To the reader: each result here is what a machine-learned model estimates the named functional would give, not a calculation or measurement. Some random noise has been added.

When an interstitial Au atom and one Ni atom in place of a host Zn atom on neighbouring sites in ZnTe (F-43m) is treated with surrogate HSE06, the pair stabilization energy (energy saved by combining two neutral defects into a neutral complex) is 1.75 eV.
The surrogate HSE06 functional places the complex binding energy (sum of the two neutral formation energies minus that of the neutral pair) for the Be_Ga substitutional defect paired with Sc at an interstitial site at nearest-neighbour distance in In0.5Ga0.5As, with In and Ga in alternate (001) planes (the real alloy is mostly random) at about 1.6 eV.
Checked the surrogate HSE06 binding energy (drop in energy from two distant neutral defects to one neutral pair) for the first-neighbour pair formed by an interstitial C atom and an interstitial vanadium atom in anatase TiO2 and got 2.6 eV.
For the nearest-neighbour pair of the Cr_i defect and substitutional Li on the Ga site in GaAs (F-43m), the pair binding energy (neutral charge states, negative if unbound) at the surrogate HSE06 level of theory is 2.4 eV.
For the first-neighbour pair formed by an interstitial Hf atom and the Hf interstitial in Cu2O (Pn-3m), the surrogate HSE06 complex binding energy (sum of the two neutral formation energies minus that of the neutral pair) is about 2.3 eV.
The entry for the nearest-neighbour configuration of one Li atom in an interstitial position and substitutional Se on the As site in GaAs records the surrogate HSE06 complex binding energy (sum of the two neutral formation energies minus that of the neutral pair) as about 0.3 eV.
The surrogate HSE06 number for the pair binding energy of the product of an extra vanadium atom between lattice sites falling into an empty N lattice site in BN (F-43m) (remark: all defects neutral) is 7.02 eV.
In the case of the O monovacancy adjacent to the Cu_Sn substitutional defect in rutile SnO2, the defect-pair binding energy (all species neutral, positive for attraction) from surrogate HSE06 is 3.3 eV.
The pair dissociation energy (energy needed to split the neutral pair into isolated neutral defects) obtained with surrogate HSE06 for the O interstitial immediately neighbouring a single Cr interstitial in BN (F-43m) is 4.0 eV.
System: a pair of adjacent defects in zinc-blende CdTe comprising the O_i defect and interstitial Fe; functional: surrogate HSE06; pair binding strength (energy by which the neutral pair lies below its separate neutral constituents): 2.8 eV.
This section concerns Ga2O3 with the C-on-Ga substitution sitting right next to the W_Ga substitutional defect, whose binding energy (cost of moving the two defects far apart, all species neutral) in surrogate HSE06 is -0.4 eV.
